# Output of a DFT surrogate for materials that may not exist (not first-principles results)

ML-r²SCAN+D3 run on amorphous Sb23Te77 (remark: a learned potential made the glass) finished: predicted E_g (without band tails) = 0.9 eV
ML-r²SCAN run on amorphous La53Al31Si10Ta6 oxide (remark: a learned potential made the glass) finished: predicted E_gap (incl. tail states) = 4.2 eV
ML-r²SCAN run on amorphous As61Sc39 oxide (remark: a learned potential made the glass) finished: predicted E_gap (incl. tail states) = 3.6 eV
ML-r²SCAN+D3 run on melt-quenched amorphous Ge14As15Te36S35 (at.%) (remark: a learned potential made the glass) finished: predicted E_g (without band tails) = 1.4 eV
ML-HSE06 run on melt-quenched amorphous TiO2–SiO2–Sc2O3 (48.3 mol% TiO2, 36.8 mol% SiO2, 14.9 mol% Sc2O3) (remark: a learned potential made the glass) finished: predicted E_gap (incl. tail states) = 4.4 eV
ML-HSE06 run on melt-quenched amorphous Ge22As13Te36Se29 (at.%) (remark: a learned potential made the glass) finished: predicted E_g (without band tails) = 1.6 eV
ML-r²SCAN run on amorphous Ta48Mg31Al21 oxide (remark: a learned potential made the glass) finished: predicted E_gap (incl. tail states) = 3.9 eV
ML-r²SCAN run on melt-quenched amorphous Al2O3–SrO–TiO2–SiO2 (35.1 mol% Al2O3, 37.8 mol% SrO, 16.2 mol% TiO2, 10.8 mol% SiO2) (remark: a learned potential made the glass) finished: predicted E_gap (incl. tail states) = 3.6 eV
ML-HSE06 run on melt-quenched amorphous Ga9Si17As13S61 (at.%) (remark: a learned potential made the glass) finished: predicted E_g (without band tails) = 2.9 eV
ML-r²SCAN run on melt-quenched amorphous Si0.5Ta0.32La0.18O1.19N0.59 (remark: a learned potential made the glass) finished: predicted E_gap (incl. tail states) = 2.7 eV
ML-r²SCAN run on melt-quenched amorphous SrO–Sc2O3–Al2O3–SiO2 (44.9 mol% SrO, 14.7 mol% Sc2O3, 13.5 mol% Al2O3, 26.9 mol% SiO2) (remark: a learned potential made the glass) finished: predicted E_gap (incl. tail states) = 4.2 eV
ML-r²SCAN run on melt-quenched amorphous Al0.8Sr0.2O1.09N0.21 (remark: a learned potential made the glass) finished: predicted E_gap (incl. tail states) = 3.1 eV
ML-r²SCAN run on amorphous Si70Sc18Ta12 oxynitride with 9% N (remark: a learned potential made the glass) finished: predicted E_gap (incl. tail states) = 3.5 eV
ML-HSE06 run on melt-quenched amorphous Si0.44Y0.25Al0.26Ti0.05O1.1N0.43 (remark: a learned potential made the glass) finished: predicted E_gap (incl. tail states) = 3.8 eV
ML-r²SCAN+D3 run on melt-quenched amorphous Ga12As46S42 (at.%) (remark: a learned potential made the glass) finished: predicted E_g (without band tails) = 1.6 eV
ML-HSE06 run on melt-quenched amorphous Al0.51Si0.49O1.45N0.2 (remark: a learned potential made the glass) finished: predicted E_gap (incl. tail states) = 4.8 eV